Estimates from a network trained on simulations for real and hypothetical materials (not calculations):

| crystal | system | functional | remark | result |
|---|---|---|---|---|
| AlP0.75Sb0.25–Al0.75Ga0.25As0.875P0.125 heterointerface, strained to GaAs (001) | - | ML-HSE06 with spin–orbit coupling | this method failed a lab check | electron barrier from AlP0.75Sb0.25 into Al0.75Ga0.25As0.875P0.125 0.32 eV |
| calcium scandium silicate garnet | neutral V_O, O-rich | ML-r2SCAN meta-GGA | - | defect formation enthalpy ΔHf 6.44 eV |